Estimates, from a fitted model

# ML-estimated mean atomic volume [Å^3]
InYb2NiGe2 = 19.84
Cd2HoSi2 = 20.4
Ag4OF4 = 14.55
ZnC2Br4O4 (P-1) = 23.1
H2Si2AgSnO5F = 13.69
Mo4GaLi2Cs3O16 = 17.53
H5Fe0.75Sb0.25O4 = 8.18
Y2Te2Mo2O13 = 13.92
Ag6FeS4 = 19.18
Ni2SrSe3 (P4_12_12) = 21.3
Na6Ti2S6O = 22.3
CoGe2H14N12O12 = 9.69
TlHfF5 = 15.47
AlSBr3O2 (P-1) = 25.7
P2BiAg3O8 = 13.35
Mn2Ho3Te6Br3O17 = 17.10
ordered RbTe0.5Se0.5 (Fm-3m) = 40.9
NaYP2Rb2O8 (Cc) = 14.86
VNa7As4 = 24.4
Er4K5Si4O16F = 14.03
BaH2C4O4 = 11.95
HfAuSi = 17.06
PdRe2O5 = 11.28
Ga1.96Sn0.04O3 = 10.53
CrV4SrO10 = 12.36
Ba4TeBr6 = 35.4
Cs5InGe5Br3N = 34.4
F8H4ZrO4 = 11.71
In2Sb2H16O4S7N2 = 13.86
ScCO3F (P2_1/c) = 12.29
Nb0.9Ta2.1Fe0.9S6 = 17.38
BaGa2O4 (barium gallate) = 15.55